Na$_2$Ti$_4$Tl$_2$Fe$_2$O$_{15}$ in C2, no. 5
functional: ML-r²SCAN
formation enthalpy: -2.31 eV/atom

FeThPO6 in P-31c
functional: ML-r²SCAN+U
formation enthalpy: -2.82 eV/atom

MnSiNb in P$\bar{3}$m1, no. 164
functional: ML-r²SCAN
formation enthalpy: -0.45 eV/atom

Rb$_2$HfMo$_3$O$_{12}$ in C2/c, no. 15
functional: ML-r²SCAN
formation enthalpy: -2.48 eV/atom

Ac$_3$Si$_6$N$_{11}$ in Pmmn, no. 59
functional: ML-r²SCAN
formation enthalpy: -1.49 eV/atom

K$_4$BeGa$_{28}$S$_{35}$O$_3$ in C2/c, no. 15
functional: ML-r²SCAN
formation enthalpy: -1.01 eV/atom

TiNi$_3$Cu$_2$ in P$\bar{3}$m1, no. 164
functional: ML-r²SCAN
formation enthalpy: -0.20 eV/atom

Sc$_3$InN$_4$ in Cmmm, no. 65
functional: ML-r²SCAN
formation enthalpy: -1.60 eV/atom